Surrogate-model predictions

| formula | symmetry | case | method | remark | result |
|---|---|---|---|---|---|
| monoclinic HfO2 | P2_1/c, No. 14 | Nb replacing Hf next to the vanadium interstitial | surrogate HSE06 | - | pairing energy for Fermi energy at mid-gap (isolated defects minus complex) -0.33 eV |
| alpha-Al2O3 | - | K–Si complex (K_Al–Si_Al) | estimated HSE06 | shallow levels aren't counted | charge-state transition level (2+/3+) referenced to the VBM 0.01 eV |